# Approximate values from a learned model for possibly hypothetical materials (not calculations)

Gd2Mg12Ga3Ni3Pd (P3)
functional: ML-r²SCAN
bulk modulus K: 61 GPa